Estimates, from a fitted model

For each compound: ML-estimated energy gap [eV]; ML-estimated high-frequency permittivity; ML-estimated volume per atom [Å^3]; ML-estimated bulk modulus [GPa]
K2CrF4 (potassium chromium fluoride) is 3.6 2.04 16.46 40.0
KPrTi2O6 (potassium praseodymium titanium oxide) (Pnma, No. 62) is 3.3 5.1 12.18 155
Ta2PtS6 (tantalum platinum sulfide) is 0.74 15.9 19.25 54
Cd0.2Ga0.92Sb0.8Te0.08 is 0.65 14.3 28.3 54
Cu2CdSnS1.38Se2.62 is 1.1 8.5 23.1 61
Rb2Pd0.99Cu0.01Br4 (rubidium palladium copper bromide) is 1.7 2.85 37.1 12.0
Na5Os0.94Re0.06O6 (sodium osmium rhenium oxide) is 1.0 4.89 11.97 57
Tl2S3 (thallium sulfide) (Ia-3, No. 206) is 1.7 7.6 25.9 23.3
Mn0.96Ta0.04O2 is 1.1 8.5 9.74 193
YO0.7F0.416H1.184 is 4.1 4.03 12.07 93
Ca0.77Zn0.23O (calcium zinc oxide) is 5.2 3.61 12.97 122
Fe1.5Ga0.5O3 (iron gallium oxide) is 2.2 5.4 10.29 211
Ba0.01Cu0.99BTeO (P4/nmm, No. 129) is 1.8 6.9 17.05 41.3
YbTlAs2S7 is 1.7 6.1 24.3 26.6
Ba2HgS3 (barium mercury sulfide) is 2.4 5.7 28.6 43.6
Cs2SeOF4 (Cmcm) is 5.6 2.21 21.6 16.2